Neural-network predictions for materials that may not exist

We ran ML-DFT-r2SCAN on RbCoIO6 [P312] and found that its energy separation to the next valence band of the same spin is 0.068 eV.
When Sr2NpO4 [Pbam] is calculated with ML-DFT-r2SCAN, the energy separation to the next valence band of the same spin is 0.002 eV.
We ran ML-DFT-r2SCAN on Gd2W3O12 [C2/c] and found that its energy separation to the next valence band of the same spin is 0.002 eV.
When MnCr3(PO4)4 [Pm] is calculated with ML-r2SCAN+U, the energy separation to the next valence band of the same spin is 0.234 eV.